Estimates, from a fitted model

# ML-estimated minimum direct gap [eV]; ML-estimated band-gap energy [electron volts]; ML-estimated incompressibility [GPa]
Sr2SbN3, 2.46 1.8 84
InSi3P3, 1.63 1.5 59
La2Ti3Cu14O16, 1.81 1.8 111
AlAgTeSe, 2.14 2.3 50
SrCuAsSe3, 1.69 1.6 36.1
Si0.026Ge0.966Sn0.0076Tl0.0004, 0.86 0.69 72
GeClO [Pmmn], 4.89 4.5 17.3
Ta0.85P0.15Fe1.17Te3, 0.19 0.14 35.6
SrGaCuSe3, 2.20 2.0 46.5
SrHoCuO0.05Se2.95, 2.25 2.1 53
SrPrAgS3, 2.75 2.5 56
GaP0.16As0.84, 1.74 1.6 77
Sn0.7In0.3S, 1.42 1.2 38.0
Pr2SnS2.5Se2.5 [Pbam], 0.96 1.2 73
Na2In2S3O, 3.20 2.9 44.3
CsHSe, 3.71 3.7 13.0
NaCdP, 1.14 1.1 46.3
AuI4, 0.94 0.9 14.2
AsI2.4H0.6, 2.12 2.2 10.5
Cs2AgBiBr2.48I3.52, 2.20 2.1 20.3
GaBi2O2BrCl4, 3.51 2.9 31.7
KTa4O10, 4.46 4.0 125
MgSiAg2S4, 3.50 3.3 62